Learned estimates of DFT results for possibly hypothetical materials (not first-principles results).

According to ML-DFT (r2SCAN), a stack with a mixed oxide of polonium (50%) and yttrium (50%) between amorphous SiO2 and amorphous HfO2 (remark: a learned potential made the glass; this method failed a lab check; the HfO2 is largely crystalline) has a ΔVT of -0.736 V. According to ML-r2SCAN and r2SCAN+rVV10, rhombohedral CdSn3Se7 (R-3, no. 148) has a static dielectric constant ε0 of 16.4.